Output of a DFT surrogate for known or invented materials (not calculations):

When LuPd2Li intermetallic (space group Pnma) is calculated with ML-r2SCAN meta-GGA, the G is 27.9 GPa. We ran an ML model of the study of a defect (r²SCAN, against HSE06's band edges) on the Ti vacancy (V_Ti) in Ba2Ti3O8 (barium titanium oxide) (space group Pmmn) (remark: further charges may be stable) and found that its defect formation energy E_f (EF at midgap, most favorable chemical potentials) is 3.11 eV. We ran ML-r2SCAN meta-GGA on the (101) surface plane of Ni2Mo4O9 (nickel molybdenum oxide) (space group P-1) and found that its surface energy γ is 1.40 J/m2. When LuCuTe2 (space group P4/nmm) is calculated with ML-HSE06 with spin-orbit coupling, the estimated energy gap is 0.76 eV. We ran ML-r2SCAN meta-GGA on Te in Cu at 650 K and found that its Gibbs free energy of grain boundary segregation is -0.94 eV. When C on As's site in LiBaAs (space group P-6m2) is calculated with ML-HSE06 hybrid DFT (remark: further charges may be stable), the (0/−) thermodynamic transition level above the valence band edge is 0.93 eV. We ran an ML model of the study of a defect (r²SCAN, against HSE06's band edges) on interstitial H (H_i) in wurtzite-stannite Cu2CdSiSe4 (remark: further charges may be stable) and found that its defect formation energy E_f (EF at midgap, most favorable chemical potentials) is 1.83 eV. We ran ML-r2SCAN meta-GGA on crystalline VW on top of amorphous ZrO2, with 7 interfacial O atoms per nm² (remark: a learned potential made the glass) and found that its unrelaxed interfacial separation energy per unit area is 3.19 J/m2. We ran ML-r²SCAN with HSE06's shift on amorphous Zr92Al4Sc2B2 oxynitride with 38% N (remark: a learned potential made the glass; this method failed a lab check) and found that its estimated E_Tauc is 3.23 eV. When F vacancy in BaIrF6 (space group R-3) is calculated with ML-HSE06 hybrid DFT (remark: further charges may be stable), the (+/0) thermodynamic transition level above the valence band edge is 1.15 eV. When RuIrSe6 (space group R-3) is calculated with ML-r2SCAN meta-GGA, the estimated energy gap is 0.00 eV. When Ca2NbPt4Ge3 (calcium niobium platinum germanide) (space group P-4m2) is calculated with ML-r2SCAN meta-GGA, the bulk modulus B is 127 GPa. We ran an ML model of a learned potential on Ga12As48Se7S33 glass (at.%) and found that its mass per unit volume is 3.85 g/cm^3. When amorphous Sm0.5Sc0.5O0.91N0.39 on a GaN substrate is calculated with ML-r²SCAN with hybrid band edges (remark: a learned potential made the glass; this method failed a lab check; 4f levels left out), the CBO (barrier for electrons) is 0.95 eV. We ran ML-r2SCAN meta-GGA on amorphous SiO2/HfO2 with an oxide layer of 75% Pa and 25% Ge (remark: a learned potential made the glass; this method failed a lab check; the HfO2 is largely crystalline) and found that its Vth shift is -0.207 V. We ran ML-r2SCAN meta-GGA on Ba2YPd9 intermetallic (space group P4/mmm) and found that its unscreened plasma frequency is 3.47 eV. When O migration by the interstitial mechanism in SrNiO2 (space group P4/mmm) (path: the easiest) is calculated with ML-r²SCAN on a learned potential's paths, the activation energy for migration is 1.37 eV. When the (100) surface plane of Sc2CrB5C (space group P2_1/m) is calculated with ML-r2SCAN meta-GGA, the surface energy γ is 2.86 J/m2. We ran ML-HSE06 hybrid DFT on Si7Se12Po2 (space group Ibam) and found that its estimated energy gap is 2.15 eV. We ran ML-r2SCAN meta-GGA on BaGa4Sb2F20 (space group P1) and found that its static dielectric constant κ is 10.1. When Be on the vanadium site (Be_V) in Bi24V2O41 (bismuth vanadium oxide) (space group P222) is calculated with an ML model of the study of a defect (r²SCAN, against HSE06's band edges) (remark: further charges may be stable), the defect formation energy E_f (EF at midgap, most favorable chemical potentials) is 0.80 eV. When Ac3YCu8Sb4O24 (space group C2/m) is calculated with ML-r²SCAN0, the static dielectric constant κ is 13.5. We ran ML-r2SCAN meta-GGA on a CoSi2/β-Ga2O3(-201) Schottky junction and found that its interface energy is -0.14 J/m2. We ran ML-HSE06 + spin-orbit coupling on Zn0.25Mg0.75S/ZnSe on GaP(001) (remark: this method failed a lab check) and found that its valence band offset (first layer relative to the second layer) is -1.47 eV. We ran ML-r²SCAN with HSE06 band edges on O on the F site (O_F) in CsBF4 (space group Pnma) (growth conditions giving the lowest defect formation energy) (remark: further charges may be stable) and found that its formation energy for EF in the middle of the band gap is 1.78 eV. When the (100) surface plane of ErP5O14 (space group Pnma) is calculated with ML-r²SCAN+U (remark: 4f levels left out), the IP is 8.57 eV. We ran ML-r2SCAN meta-GGA on Tl3Sb3O11 (space group R-3) and found that its estimated energy gap is 0.32 eV. When Li3Ca2VN4 (lithium calcium vanadium nitride) (space group P-3m1) is calculated with ML-r2SCAN meta-GGA, the bulk modulus B is 96 GPa. When Gd5Nb9Mo6O30 (space group Imm2) is calculated with ML-r2SCAN meta-GGA, the estimated energy gap is 0.80 eV. When MgO–Y2O3 glass (72.6 mol% MgO, 27.4 mol% Y2O3) is calculated with ML-r²SCAN+rVV10 (remark: a learned potential made the glass), the formation energy per atom (E_form) is -3.29 eV atom⁻¹. When the (011) surface plane of C8H8CuN2O6 (space group P2_1/c) is calculated with ML-r²SCAN+rVV10, the IP is 5.82 eV. We ran ML-r2SCAN meta-GGA on Ta2PtP (space group P21/m) and found that its bulk modulus B is 243 GPa.